Formula	Symmetry	Case	Functional	Result
BeZrN2	Pna21	-	ML-DFT-r2SCAN	isotope-pure κph at T = 300 K, averaged over directions (BTE, r2SCAN) 10 W m-1 K-1
Hf3Ni4Bi2Sb2	I-42m	at 300 kelvin	ML-DFT-r2SCAN	isotope-pure lattice thermal conductivity (LTC) 8 W m-1 K-1